compound	symmetry	theory	density [g/cm³]
Mo6IrN4	Cmcm	ML-r2SCAN	11
Pt₃In	#166	ML-r²SCAN+rVV10	18